Approximate values from a learned model for possibly hypothetical materials.

With ML-r²SCAN+rVV10, we obtain for the tetragonal CaCd2 (110) surface (I4/mmm) a work function of 3.5 eV.
Calculations on Fm-3m Al(111) on Pnma TiSi(001), fit 3 with ML-r²SCAN+rVV10 (remark: this method failed a lab check) yield a work of separation per unit area of 2.3 J m-2.
Calculations on monoclinic AlV2Cr7Fe4O21 (P21/c) with ML-r²SCAN+U yield an estimated energy band gap of 1.1 eV.
With ML-HSE06 + spin-orbit coupling, we obtain for the CdS1−xTex (x = 0.1875)/In0.0625Al0.9375As0.5Sb0.5 heterojunction, pseudomorphic on MgS0.8125Te0.1875(001) (remark: this method failed a lab check) a band offset VBM(CdS0.8125Te0.1875) − VBM(In0.0625Al0.9375As0.5Sb0.5) of -1.0 eV.
With ML-r2SCAN meta-GGA, we obtain for tetragonal Ca2Zn3Ga4Si (P-4m2) an estimated energy band gap of 0.0 eV.
Calculations on rhombohedral Sr3TbScO6 (R-3c) with ML-HSE06 hybrid DFT yield an electronic contribution to the dielectric constant of 3.6.
With ML-r²SCAN, from the Fermi surface, we obtain for monoclinic Ti6Al5Ir3Rh6 (C2) a mean plasma frequency of 2.0 eV.
With ML-r²SCAN+rVV10, we obtain for amorphous (SiO2)0.601(La2O3)0.21(Al2O3)0.189 (remark: a learned potential made the glass) an elastic modulus of 81 GPa.